(001) W₂BiSe₃SBr₂Cl surface (space group P-1) | ML-r²SCAN | VBM depth below vacuum 5.62 eV
CdNdCsS₃ (space group P-1) | ML-r²SCAN | isotopically pure average lattice thermal conductivity at 300 K (r2SCAN, BTE) 1.01 W/m·K